Surrogate-model predictions

formula & symmetry & case & functional & result \\
\hline
beta-Si3N4 & - & Re(Si)–H(i) & ML-predicted hybrid DFT (HSE06) & binding energy of the complex (isolated defects minus complex) for Re(Si)^-1 + H(i)^-1 ⇌ (Re(Si)-H(i))^-2 0.68 eV \\
zinc blende InP & No. 216 & Al(In)–Fe(i) & ML-predicted hybrid DFT (HSE06) & binding energy of the complex (isolated defects minus complex) for Al(In)^0 + Fe(i)^+1 ⇌ (Al(In)-Fe(i))^+1 0.13 eV \\
4H-SiC & P63mc & In on Si's site next to a vacancy of C & surrogate hybrid DFT (HSE06) & binding energy of the complex (isolated defects minus complex) for In(Si)^-1 + V(C)^+2 ⇌ (In(Si)-V(C))^+1 2.55 eV \\
GaN & P63mc & Co migration by the interstitial mechanism, wurtzite, charge +3 & ML-estimated hybrid DFT (HSE06) & migration barrier 2.08 eV \\
monoclinic HfO2 & No. 14 & Cd(Hf)–Nb(Hf) & estimated hybrid DFT (HSE06) & binding energy of the complex (isolated defects minus complex) for Cd(Hf)^-1 + Nb(Hf)^+1 ⇌ (Cd(Hf)-Nb(Hf))^0 0.46 eV \\
zinc blende BAs & - & Si(As)–Li(i) & ML-hybrid DFT (HSE06) & binding energy of the complex (isolated defects minus complex) for neutral defects 2.47 eV \\
ordered crystalline ZnGaInO4 & - & Ar(i) diffusion, q=0 & ML-estimated DFT (r2SCAN) & migration barrier 1.07 eV \\
rutile SnO2 & - & P(O)–Sc(Sn) & ML-predicted hybrid DFT (HSE06) & binding energy of the complex (isolated defects minus complex) for P(O)^+1 + Sc(Sn)^-1 ⇌ (P(O)-Sc(Sn))^0 0.85 eV \\